compound & space group & theory & average electron effective mass [m_e] \\
\hline
K2Pb2Ge2O7 & P-3 & ML-r²SCAN & 0.6 \\
C13H12O5 & P21 & ML-r2SCAN+rVV10 & 9 \\